Machine-learning estimates, not calculations

| Compound | System | Functional | Binding energy (positive if they attract) (between neutral defects) [eV] |
|---|---|---|---|
| 4H-CSi | complex of arsenic incorporated on the carbon sublattice and a native carbon interstitial | estimated HSE | 1.18 |